Surrogate-model predictions

At the ML-estimated HSE06 level, vacancy-mediated Se diffusion in BN in F-43m (zinc-blende, on N's site, paired with a vacancy of N, charge 0) shows an activation energy for migration of 7.94 eV.